1. TlPbO(AsO₄) (C2/c, monoclinic): ML-r2SCAN meta-GGA CBM effective mass 0.81 mₑ